# Properties predicted by machine learning for real and hypothetical materials

Calculations on the (103) surface of MnRuRh6 (P4/mmm) with ML-DFT (r2SCAN) yield a work function Φ of 4.74 eV.
With ML-DFT (r2SCAN), we obtain for the (10-11) surface of Pt2HgPo3 (P-3m1) a work function Φ of 4.44 eV.
With ML-DFT (r2SCAN), we obtain for the Al5AgLa (001) surface (P4/mmm, #123) a work function Φ of 3.81 eV.
With ML-DFT (r2SCAN), we obtain for the (001) surface of Al21Si7Ni34Sn2C (P4mm) a work function Φ of 4.68 eV.